crystal, space group, system, functional, remark, result
Ga0.5In0.5P/Cd0.625Zn0.375S heterostructure (substrate: GaAs(001)), -, -, ML-HSE06 + spin-orbit coupling, this method failed a lab check, hole barrier from the first layer into the second 1.0 eV
SmSI (0001)/Si (111), -, -, ML-r²SCAN+rVV10, this method failed a lab check, work of separation 0.3 J/m²
AcSb5O12, R-3m, Ga on Ac's site, ML-HSE06, further charges may be stable, transition level above valence band (0/-1) 2.9 eV
Sr0.47Al0.4Y0.13O0.28N0.66 glass, -, -, ML-r2SCAN, a learned potential made the glass, static dielectric constant 15